Surrogate-model predictions

Calculations on I41md NbP(001) on P-1 Mg2V2O7(001) with ML-estimated r2SCAN+rVV10 (remark: this method failed a lab check: work of separation) yield a work of separation (WoS) of 2.45 J/m².
With ML-estimated r2SCAN+rVV10, we obtain for an orthorhombic Co₂Si(001)/rhombohedral CsGeI₃(112̄0) stack (remark: this method failed a lab check: work of separation) a work of separation (WoS) of 0.94 J/m².
Calculations on Ce(001) on OsB2(110) (ruthenium diboride structure) with ML-estimated r2SCAN+rVV10 (remark: this method has passed no lab check, and failed one on pairs that react) yield an interfacial cleavage energy of 3.9 J/m².
Calculations on the MgWO₄(010) (wolframite structure)/Pb(001) interface with ML-estimated r2SCAN+rVV10 (remark: this method failed a lab check: a work of adhesion's change between two substrates) yield an interfacial cleavage energy of 0.34 J/m².